Surrogate-model predictions

## trigonal Ta₂C(011̄1) grown on hexagonal Sr(0001)
ML-predicted r²SCAN+rVV10 results
work of separation: 1.82 J/m²

## cubic Si(100) grown on cubic RuS₂(100)
ML-predicted r²SCAN+rVV10 results
work of separation: 1.83 J/m²

## B2 TbMg(110) grown on C15 MgCu₂(100)
ML-predicted r²SCAN+rVV10 results
work of separation: 2.37 J/m²

## C2/c Ta2O5(100) on R-3m RbTbS2(10-14)
ML-predicted r²SCAN+rVV10 results
work of separation: 0.65 J/m²

## Zn(0001) on PbO(001) (litharge structure)
ML-predicted r²SCAN+rVV10 results
remark: this method failed a lab check: a work of adhesion's change between two substrates
work of separation: 0.35 J/m²

## ferroelectric orthorhombic HfO₂(100) grown on cubic BeSe(100)
ML-predicted r²SCAN+rVV10 results
work of separation: 1.94 J/m²

## P4/mmm CoPt(101) on Fm-3m BaO(100)
ML-predicted r²SCAN+rVV10 results
remark: this method failed a lab check: work of separation
work of separation: 0.89 J/m²

## hexagonal Ti₂GaC(0001) grown on cubic TaIr₃(111)
ML-predicted r²SCAN+rVV10 results
work of separation: 5.46 J/m²

## orthorhombic Mo₂C(010) grown on hexagonal Mg(101̄1)
ML-predicted r²SCAN+rVV10 results
work of separation: 3.1 J/m²

## Cmcm SrSn(001) on R-3m NiBr2(0001)
ML-predicted r²SCAN+rVV10 results
remark: this method failed a lab check: work of separation
work of separation: 0.41 J/m²

## film of Ce(001) on X2 oxyorthosilicate-type Y₂SiO₅(001)
ML-predicted r²SCAN+rVV10 results
remark: this method failed a lab check: a work of adhesion's change between two substrates
work of separation: 1.47 J/m²

## Pm-3m BaMoO3(100) on Fd-3m YRh2(100)
ML-predicted r²SCAN+rVV10 results
work of separation: 2.44 J/m²